* tetragonal Sc<sub>2</sub>Pd<sub>9</sub>Pt (P4/mmm): ML-r2SCAN interband ε2 (1.25 eV) 29.2
* rhombohedral Ba<sub>4</sub>SnO<sub>6</sub> (R-3c), for T = 300 K: ML-r2SCAN lattice thermal conductivity (c) 3.02 W/(m K)
* orthorhombic Ba<sub>3</sub>Mg<sub>2</sub>Ni<sub>4</sub> (Pmn2<sub>1</sub>): ML-r2SCAN density 5.00 g/cm³
* Zn3CoNi2O8 (R-3): ML-r²SCAN+U and HSE06 highest polar longitudinal frequency 694 cm-1
* rhombohedral Mn<sub>2</sub>Pd<sub>4</sub>AlSn (R-3m): ML-r2SCAN hydrostatic bulk modulus 146 GPa
* tetragonal Mg<sub>2</sub>MnAu (P4/mmm): ML-r2SCAN least unscreened plasma energy over polarisations 6.03 eV
* orthorhombic SrRhCuAl<sub>5</sub> (Imm2): ML-r2SCAN resistivity times mean free path along worst axis 21.3 ×10⁻¹⁶ Ω m²
* La3Zn2As6 (C2/m): ML-r2SCAN resistivity times mean free path along best axis 19.7 ×10⁻¹⁶ Ω m²
* Ag2MgGeTe4 (I-4): ML-r²SCAN and r²SCAN+rVV10 birefringence 0.031
* triclinic C<sub>20</sub>H<sub>14</sub>CdO<sub>16</sub>S<sub>2</sub> (P-1): ML-r²SCAN+rVV10 elastic constant (C66) 9.7 GPa
* tetragonal Ba<sub>2</sub>Cu<sub>5</sub>Zn<sub>2</sub>In (P4/mbm): ML-r2SCAN permittivity at 633 nm (ε2) 14.6
* orthorhombic La<sub>2</sub>AuZn<sub>5</sub> (Cmcm): ML-r2SCAN interband ε2 (1 eV) 50.0